Surrogate-model predictions

ML-estimated HSE06 gives B on Ga's site next to interstitial Mn in wurtzite GaN (remark: shallow levels aren't counted) a +3/+2 charge-state transition energy above the VBM of 0.84 eV. ML-predicted HSE06 predicts that the P_O substitutional defect in the first coordination shell of Al substituting for Hf in monoclinic HfO2 (P21/c) (remark: shallow levels aren't counted) has a transition level above valence band (+6/+4) of 1.21 eV.